A fitted model's guesses (not first-principles results):

We ran ML-r2SCAN+rVV10 on amorphous H43C41Fe16 at 1.864 g/cm³ (remark: a learned potential made the glass) and found that its Young's modulus is 106 GPa.

When glassy As45Sb14Se41 is calculated with ML-DFT (r2SCAN) (remark: a learned potential made the glass), the static dielectric constant is 16.4.

We ran ML-DFT (r2SCAN) on TiCuSi6Ni3Rh2 [Pmmm] and found that its shear modulus is 85 GPa.

When CdMgTe2 [I-42d] is calculated with ML-DD-RSH-CAM with spin-orbit coupling, the estimated band gap is 2.71 eV.

When the PtTe2 monolayer/Pd(100) interface is calculated with ML-r2SCAN+rVV10, the unrelaxed work of separation is 2.06 J/m².

When glassy 72Bi2O3·15La2O3·13.1SiO2 is calculated with ML-r2SCAN+rVV10 (remark: a learned potential made the glass), the formation energy is -1.83 eV/atom.

When Cu6PuO8 [Fm-3m] is calculated with ML-DFT (r2SCAN), the shear modulus is 38.5 GPa.

We ran ML-RPBE on a (210)-oriented Tb2Pd2Ba surface [P4/mbm] and found that its adsorption energy of CH3 by RPBE is 0.41 eV.

We ran ML-r2SCAN+rVV10 on GaInSnF6 [P3m1] (remark: without LO-TO splitting) and found that its highest zone-center phonon frequency is 525 cm-1.

When a face-centered cubic Pt(110) contact to hexagonal MoSe2(0001) is calculated with ML-r2SCAN+rVV10 with HSE06 band edges (remark: this method failed a lab check), the electron barrier is 0.69 eV.

We ran ML-GW (G0W0 from r2SCAN) on TlCu3S2 [Pbcn] and found that its estimated band gap is 0.81 eV.

We ran ML-DFT (r2SCAN) on Y2Cu3LiGe4 [Cmcm] and found that its plasma frequency is 4.15 eV.

When Ba2MgAl7 [C222] is calculated with ML-DFT (r2SCAN), the phonon-limited resistivity at 300 K is 29.6 μΩ cm.

We ran ML-r2SCAN+rVV10 with HSE06 band edges on a W(110) coating on SrO(110) and found that its electron barrier is 0.79 eV.

When KP2HS6 [C2/c] is calculated with ML-DFT (r2SCAN), the shear modulus is 5.4 GPa.

We ran ML-DFT (r2SCAN) on a (001)-oriented Ni5Fe surface [Cmmm] and found that its work function is 4.58 eV.

We ran ML-r2SCAN+rVV10 on a Cd(0001) coating on α-silicon nitride-type Si3N4(10−10) (remark: this method failed a lab check) and found that its work of separation is 1.30 J/m².

When K3AlPAuS6 [P21/m] is calculated with ML-r2SCAN and r2SCAN+rVV10, the static dielectric constant is 7.2.

When the neutral Os vacancy (VOs) in WMn2Co4Os [P4/mmm] (Os-rich) is calculated with ML-DFT (r2SCAN), the formation energy is 1.98 eV.

When the BiOI monolayer/Ag(100) interface is calculated with ML-r2SCAN+rVV10 with HSE06 band edges (remark: this method failed a lab check), the electron barrier is -0.57 eV.

When Sb incorporated on the Ge sublattice (SbGe) in CaGeO3 [Pnma] is calculated with ML-r2SCAN with HSE06 band edges (remark: further charges may be stable), the transition level above valence band (0/-1) is 3.92 eV.

When an O interstitial (O(i)) in C9H13N4NdO9 [P-1] is calculated with ML-hybrid DFT (HSE06) (remark: further charges may be stable; 4f levels left out), the transition level above valence band (+1/0) is 0.93 eV.

We ran ML-DFT (PBEsol) on Tm2MgGe2 [P4/mbm] and found that its phonon-limited resistivity at 300 K is 31.5 μΩ cm.

We ran ML-DFT (r2SCAN) on CrPd4Au2 [P1] and found that its shear modulus is 46.5 GPa.

We ran ML-r2SCAN with HSE06 band edges on the HfSi/ZnO(0001) metal-semiconductor junction (remark: this method failed a lab check) and found that its electron barrier is -0.86 eV.

When a (111)-oriented La2AlBi4 surface [P-4m2] is calculated with ML-r2SCAN+rVV10, the surface energy is 0.75 J/m2.

We ran ML-r2SCAN+rVV10 on monolayer Sb2Te3 on Pd(110) and found that its unrelaxed work of separation is 2.59 J/m².

We ran ML-DFT (r2SCAN) on ScRh3Fe8 [R3m] and found that its shear modulus is 79 GPa.

We ran ML-DFT (r2SCAN) on the (0001) surface of Ca3Pd7B2 [R-3m] and found that its work function is 2.70 eV.

We ran ML-DFT (r2SCAN) on Hg2Ge2AsP3 [P-1] and found that its hole mass is 0.276 m_e.

When the Ca5Si3/ZnO(0001) metal-semiconductor junction is calculated with ML-r2SCAN with HSE06 band edges (remark: this method failed a lab check), the electron barrier is -0.51 eV.

We ran ML-DFT (r2SCAN) on the crystalline SiW–ZrO2 interface (remark: a learned potential made the glass) and found that its unrelaxed work of separation is 2.03 J/m².